Estimates for ideal, clean interfaces

[ML-estimated r2SCAN+rVV10] orthorhombic BaSiO₃ (001)/rhombohedral NaTmS₂ (10-14): work of separation = 0.67 J/m²
[ML-estimated r2SCAN+rVV10] cubic Ti₂C (111)/trigonal SnS₂ (0001) (remark: this method failed a lab check: work of separation): work of separation = 4.15 J/m²
[ML-estimated r2SCAN+rVV10] cubic Ba₃SnO (100)/SiO₂ (001) [P4₁2₁2] (remark: this method failed a lab check: work of separation): work of separation = 2.34 J/m²
[ML-estimated r2SCAN+rVV10] rhombohedral Y₂C (0001)/cubic Sc₃InN (100): work of separation = 2.04 J/m²
[ML-estimated r2SCAN+rVV10] cubic Nb₃Ge (110)/hexagonal TaB₂ (10-11): work of separation = 4.31 J/m²
[ML-estimated r2SCAN+rVV10] cubic SrHg (100)/monoclinic AlWO₄ (20-1) (remark: this method failed a lab check: work of separation): work of separation = 2.33 J/m²
[ML-estimated r2SCAN+rVV10] bcc V (100)/tetragonal Rb₂HgO₂ (001) (remark: this method failed a lab check: work of separation): work of separation = 0.28 J/m²
[ML-estimated r2SCAN+rVV10] tetragonal TaMoN (001)/tetragonal BaZrN₂ (001) (remark: this method failed a lab check: work of separation): work of separation = 0.79 J/m²
[ML-estimated r2SCAN+rVV10] R-3m AgScO2(0001) on P63mc GaN(0001)A: work of separation = 1.83 J/m²
[ML-estimated r2SCAN+rVV10] Fm-3m Cu(110) on C2/c BiVO4(010) (remark: this method failed a lab check: work of separation): work of separation = 1.25 J/m²
[ML-estimated r2SCAN+rVV10] cubic Laves phase ZrW₂ (110)/cubic Sc₃InN (110): work of separation = 3 J/m²
[ML-estimated r2SCAN+rVV10] fcc Rh (100)/fluorite-type NiSi₂ (111): work of separation = 4.63 J/m²